Properties predicted by machine learning (not simulated directly)

Compound, Space group, Functional, Sunlight absorbed by an opaque piece [%]
CaMgZr, C2/m, ML-DFT (r2SCAN), 37.8
V₅As₄, I4/m, ML-DFT (r2SCAN), 48.9
Cr₉Ga₉Cu₁₁Ge₃, P4̄m2, ML-DFT (r2SCAN), 42.0
Ti₂₅Nb₂V₃Ru₂₀, P4₂/mcm, ML-DFT (r2SCAN), 42.4
Ga3Sn9Ge6Au2, C2/m, ML-r2SCAN+rVV10, 40.7
Mg₁₄ZnAu, Amm2, ML-DFT (r2SCAN), 12.0
LaZrAu₁₇, R3m, ML-DFT (r2SCAN), 33.8
Ca6Pd5In, Immm, ML-DFT (r2SCAN), 29.6
LaYGa₁₂Fe₁₂, Immm, ML-DFT (r2SCAN), 42.6
Ti₂PtIn, P4/mmm, ML-DFT (r2SCAN), 44.2
ScAu₅Al₂, P4/mmm, ML-DFT (r2SCAN), 33.8
Pt₂MgZn₂, P4/mbm, ML-DFT (r2SCAN), 36.3
NaY₃N, P6/mmm, ML-DFT (r2SCAN), 50.8
Rh₂Ir₄As, C2/m, ML-DFT (r2SCAN), 28.0
Hf₆AuSb₂, P6̄2m, ML-DFT (r2SCAN), 45.5
Pd₃Pt₃Ni₂, Pmmm, ML-DFT (r2SCAN), 23.8
Ti7Cr4Cu7Si7As10, Cm, ML-DFT (r2SCAN), 48.1
Hf₂AsTe₂, P2₁/m, ML-r2SCAN+rVV10, 58.9
Pd₄Cu₃Ga, R3̄m, ML-DFT (r2SCAN), 35.3
Ac₂La₄Cu₂Si₄Hg₅Pd₂, P3m1, ML-DFT (r2SCAN), 47.4
Ca₂Ga₃AuC₄, P4̄m2, ML-DFT (r2SCAN), 56.0
Y₂RhAu, Amm2, ML-DFT (r2SCAN), 41.7
La₅Rh₂Pd, I4/mcm, ML-DFT (r2SCAN), 39.3
TaNb5Ir2, P-4m2, ML-DFT (r2SCAN), 34.1